{"formula": "YLuTeO6", "sg": "P-31c", "xc": "ML-r2SCAN meta-GGA", "energy difference between the first and second conduction bands [eV]": 0.3}
{"formula": "Ni10CoGaCr2", "sg": "P4/mmm", "xc": "ML-r2SCAN meta-GGA", "elastic stiffness C66 [GPa]": 136}
{"formula": "Lu4MgCr3O12", "sg": "P-1", "xc": "ML-HSE06 hybrid DFT", "index of refraction (n)": 2.2}
{"formula": "Rh2BeO4", "sg": "Fd-3m", "xc": "ML-r2SCAN meta-GGA", "absolute infrared intensity of the most intense band [km/mol]": 3137}
{"formula": "(100) Ca2Si3O8 surface", "sg": "P21", "xc": "ML-r2SCAN meta-GGA", "predicted band gap energy at the crystal face [eV]": 4.6}
{"formula": "Ga2V4O9", "sg": "C2/c", "case": "at 300 K", "xc": "ML-r2SCAN+U", "heat capacity at constant volume (Cv) [MJ/(m³ K)]": 3.1}
{"formula": "Cd0.75Mg0.25Te/Zn0.3125Cd0.6875Te on CdTe(001)", "xc": "ML-HSE06+SOC", "predicted energy gap of the second layer [eV]": 1.3}
{"formula": "type-I clathrate Ba4Si23", "xc": "ML-r2SCAN meta-GGA", "Poisson ratio": 0.25}